Predictions of a model fitted to DFT for materials that may not exist

MgCd4Se5 (space group I-4)
functional: ML-HSEsol
formation energy from the elements: -0.87 eV atom⁻¹

ZrBeP2 (space group I-42d)
functional: ML-DFT (r2SCAN)
electron band mass: 0.52 m0

SmZrF7 (space group P21)
functional: ML-DFT (r2SCAN)
electron band mass: 4.9 m0

GeS2 (space group P42/nmc), Sb on Ge's site, in the growth that favours it most
functional: ML-r2SCAN+rVV10 with HSE06 band edges
remark: further charges may be stable
defect formation energy with EF halfway between the VBM and CBM: 1.29 eV

ZrPdGa (space group Pnma)
functional: ML-DFT (r2SCAN)
resistivity ρ at 300 K: 72 μΩ·cm

CaLaSnTaO7 (space group Imma), (010) surface plane
functional: ML-DFT (r2SCAN)
ionisation energy: 5.82 eV

KCu2VSe4 (space group Ama2), (100) surface plane
functional: ML-RPBE
RPBE-calculated hydrogen adsorption energy ΔE_H*: 0.61 eV

Sc5Sn3 contact to GaP(001)
functional: ML-DFT (r2SCAN)
interface energy E_int: -0.62 J m⁻²

face-centered cubic gold, lanthanum dissolved at low concentration
functional: ML-DFT (r2SCAN)
solution energy relative to the elemental solute: -2.16 eV

AlRhSe3 (space group R3m)
functional: ML-DFT (r2SCAN)
ion-clamped dielectric constant: 10.6

NbGe2(10-11)/Cu2S(100)
functional: ML-r2SCAN+rVV10
remark: this method failed a lab check
ideal work of separation (W_sep): 1.46 J m⁻²

GaAl2As3 (space group Cc), arsenic-on-gallium antisite defect
functional: ML-DD-RSH-CAM
remark: further charges may be stable
(+/0) thermodynamic transition level above the valence band edge: 1.14 eV

In0.3125Ga0.6875As0.25Sb0.75/In0.875Ga0.125As on GaSb(001)
functional: ML-HSE06 + spin-orbit coupling
remark: this method failed a lab check
CBM of In0.875Ga0.125As relative to In0.3125Ga0.6875As0.25Sb0.75: -0.53 eV

glassy Ge0.95Zr0.05O2
functional: ML-DFT (r2SCAN)
remark: a learned potential made the glass
static dielectric constant ε0: 6.04

R3m BaTiO3(11-20) on Immm Na2PtO2(001)
functional: ML-r2SCAN+rVV10 with HSE06 band edges
VBM of BaTiO3 relative to Na2PtO2: -2.45 eV

amorphous Si82Al13La5 oxide
functional: an ML model of a learned potential
specific mass: 2.44 g/cm³

CdMnS2 (space group P3m1), (11-20) surface plane, from the bulk band edges
functional: ML-hybrid DFT (HSE06)
ionisation energy: 6.55 eV

Ce2O2S (space group P-3m1)
functional: ML-DFT (r2SCAN)
predicted energy gap: 0.34 eV

Ca2MoWN4 (space group P21212)
functional: ML-DFT (r2SCAN)
effective mass of holes: 0.63 m0

fcc nickel, (111) surface plane
functional: ML-DFT (r2SCAN)
E_surf: 2.14 J m⁻²

Zr3Au contact to AlSb(001)
functional: ML-DFT (r2SCAN)
interface energy E_int: 0.19 J m⁻²

SrTi2Te5 (space group C2/m)
functional: ML-DFT (r2SCAN)
predicted energy gap: 0.00 eV

K9Rb3Fe8Br32 (space group I-4m2)
functional: ML-hybrid DFT (HSE06)
predicted energy gap: 0.78 eV

CuGaO2(11-20)/VH2(111), fit 2
functional: ML-r2SCAN+rVV10
remark: this method failed a lab check
ideal work of separation (W_sep): 1.33 J m⁻²

melt-quenched amorphous Ga–Hf (90 at.% Ga and 10 at.% Hf)
functional: ML-DFT (r2SCAN)
remark: a learned potential made the glass; the modulus is about 15% above a fully relaxed glass's
E: 75 GPa

P63/mmc TaS2(0001) on Pnma SrHfO3(010)
functional: ML-r2SCAN+rVV10 with HSE06 band edges
remark: this method failed a lab check
n-type Schottky barrier height: 4.52 eV

HgCdTeSe (space group R3m), fluorine at the tellurium position
functional: ML-hybrid DFT (HSE06)
remark: further charges may be stable
(+/0) thermodynamic transition level above the valence band edge: 0.37 eV

C30H16CuN6O2 (space group P-1)
functional: ML-r2SCAN+rVV10
electron band mass: 9.5 m0

Sr2CaSb2 (space group Ibam), Ca migration by the vacancy mechanism, charge: 2, path: the easiest
functional: ML-r2SCAN+rVV10 on a learned potential's paths
migration energy: 0.87 eV

a-Sn–In–Hf–O (25.9 at.% Sn, 4.8 at.% In, 3.4 at.% Hf and 65.9 at.% O)
functional: ML-DFT (r2SCAN)
remark: a learned potential made the glass
static dielectric constant ε0: 15.3

BeO2H2(011)/Ge(110) heterojunction, fit 3
functional: ML-r2SCAN+rVV10 with HSE06 band edges
VBM of BeO2H2 relative to Ge: -4.79 eV

Ag (space group Fm-3m), dilute Pt solute
functional: ML-DFT (r2SCAN)
solution energy relative to the elemental solute: -0.01 eV